Task: estimate the ML-DFT-r2SCAN result for Sc3Rh7P4 (C2/m).
Answer: ε″ (interband, 1 eV) 28

Task: estimate the ML-DFT-r2SCAN result for CaTi2In2Au4 (C2/m).
Answer: ε″ (interband, 1 eV) 33

Task: estimate the ML-DFT-r2SCAN result for Yb6Y4Cu23Ag2 (P-421m).
Answer: ε″ (interband, 1 eV) 43

Q: What does ML-DFT-r2SCAN give for TaTcSi (P-62m)?
A: The ε″ (interband, 1 eV) is 26.

Q: What does ML-DFT-r2SCAN give for ThIr2Ge2 (P4/nmm)?
A: The ε″ (interband, 1 eV) is 27.

Q: What does ML-DFT-r2SCAN give for MgZr6PtRh2O7 (R-3m)?
A: The ε″ (interband, 1 eV) is 18.

Task: estimate the ML-DFT-r2SCAN result for Cu2InS3 (Cmc21).
Answer: ε″ (interband, 1 eV) 3.5

Q: What does ML-DFT-r2SCAN give for Pt6RhBi (P4/mmm)?
A: The ε″ (interband, 1 eV) is 56.